Surrogate-model predictions

Q: What does ML-predicted r2SCAN+rVV10 give for Al(100) [Fm-3m] grown on La2O2Se(01-11) [P-3m1] (remark: this method failed a lab check: work of separation)?
A: The work of separation is 0.8 J/m².

Task: estimate the ML-predicted r2SCAN+rVV10 result for LaCuOS(102) [P4/nmm] grown on CdS(110) [F-43m].
Answer: work of separation 0.8 J/m²

Task: estimate the ML-predicted r2SCAN+rVV10 result for GaSe(0001) [P6_3/mmc] grown on MgCl2(0001) [P-3m1].
Answer: work of separation 0.2 J/m²

Task: estimate the ML-predicted r2SCAN+rVV10 result for LaCuO3(11-20) [R-3c] grown on LuIr2(110) [Fd-3m].
Answer: work of separation 4.8 J/m²

Q: What does ML-predicted r2SCAN+rVV10 give for ScRh3(100) [Pm-3m] grown on Ti2O(0001) [P-3m1]?
A: The work of separation is 6.4 J/m².

Q: What does ML-predicted r2SCAN+rVV10 give for TaC(100) [Fm-3m] grown on SrRuO3(010) [Pnma]?
A: The work of separation is 2.2 J/m².

Task: estimate the ML-predicted r2SCAN+rVV10 result for TiRu(110) [Pm-3m] grown on ZnAl2Se4(001) [I-4] (remark: this method failed a lab check: work of separation).
Answer: work of separation 2.1 J/m²

Q: What does ML-predicted r2SCAN+rVV10 give for ZrRh3(111) [Pm-3m] grown on Co2FeAl(110) [Fm-3m]?
A: The work of separation is 4.3 J/m².

Q: What does ML-predicted r2SCAN+rVV10 give for CrO2(110) [P4_2/mnm] grown on KAuO2(010) [Pmmm] (remark: this method failed a lab check: work of separation)?
A: The work of separation is 0.7 J/m².

Task: estimate the ML-predicted r2SCAN+rVV10 result for HfH2(101) [I4/mmm] grown on Nb4O5(100) [P4_2/nmc].
Answer: work of separation 2.6 J/m²

Task: estimate the ML-predicted r2SCAN+rVV10 result for SnF4(001) [I4/mmm] grown on MgBe2N2(10-11) [P-3m1].
Answer: work of separation 0.8 J/m²

Task: estimate the ML-predicted r2SCAN+rVV10 result for SrSn2As2(0001) [R-3m] grown on GaSb(111)A [F-43m] (remark: this method failed a lab check: work of separation).
Answer: work of separation 0.8 J/m²

Q: What does ML-predicted r2SCAN+rVV10 give for Al(111) [Fm-3m] grown on W(110) [Im-3m]?
A: The work of separation is 4.2 J/m².

Q: What does ML-predicted r2SCAN+rVV10 give for Zr5Te4(110) [I4/m] grown on SrCaGe(101) [Pnma] (remark: this method failed a lab check: work of separation)?
A: The work of separation is 0.9 J/m².

Task: estimate the ML-predicted r2SCAN+rVV10 result for TiN(100) [Fm-3m] grown on LaOS(201) [Cmce] (remark: this method failed a lab check: work of separation).
Answer: work of separation 1 J/m²

Task: estimate the ML-predicted r2SCAN+rVV10 result for Fm-3m Cu(110) on P21/m HfSe3(101) (remark: this method failed a lab check: work of separation).
Answer: work of separation 1.8 J/m²

Task: estimate the ML-predicted r2SCAN+rVV10 result for BiInO3(010) [Pna2_1] grown on BaSnO3(110) [Pm-3m].
Answer: work of separation 2.6 J/m²

Q: What does ML-predicted r2SCAN+rVV10 give for Cu3Au(110) [Pm-3m] grown on Cu2SiSe3(010) [Cc] (remark: this method failed a lab check: work of separation)?
A: The work of separation is 1.6 J/m².

Task: estimate the ML-predicted r2SCAN+rVV10 result for P213 CoSi(100) on Fm-3m CsF(100) (remark: this method failed a lab check: work of separation).
Answer: work of separation 0.5 J/m²

Q: What does ML-predicted r2SCAN+rVV10 give for P6/mmm NbAu2(11-20) on I4/mmm TaNi2(112)?
A: The work of separation is 3.9 J/m².

Q: What does ML-predicted r2SCAN+rVV10 give for Al(001) on Li2SiO3(100) (lithium metasilicate structure) (remark: this method failed a lab check: a work of adhesion's change between two substrates)?
A: The work of separation is 0.5 J/m².

Q: What does ML-predicted r2SCAN+rVV10 give for YB6(111) [Pm-3m] grown on TbAs(100) [Fm-3m]?
A: The work of separation is 1.1 J/m².

Q: What does ML-predicted r2SCAN+rVV10 give for W(110) on InTaO4(−111) (wolframite structure) (remark: this method failed a lab check: a work of adhesion's change between two substrates)?
A: The work of separation is 2.1 J/m².

Task: estimate the ML-predicted r2SCAN+rVV10 result for Al(100) [Fm-3m] grown on SrTl(111) [Pm-3m].
Answer: work of separation 1.5 J/m²